Crystal & Symmetry & Case & Theory & Remark & (0/+1) thermodynamic transition level above the valence band edge [eV] \\
\hline
Sr7Hf(BO3)6 & R-3 & Si on B's site & ML-HSE & further charges may be stable & 4.24 \\
YScO$_3$ & P6$_3$cm, #185 & substitutional aluminum impurity at the scandium site & ML-HSE & further charges may be stable & 0.71 \\
Ce3PuC3N10 & P3m1 & Zn on Pu's site & ML-r2SCAN with HSE06 band edges & further charges may be stable & 0.43 \\
Mn$_2$CuSnO$_6$ & P2$_1$/c, #14 & substitutional strontium impurity at the manganese site & ML-DD-RSH-CAM & further charges may be stable & 1.05 \\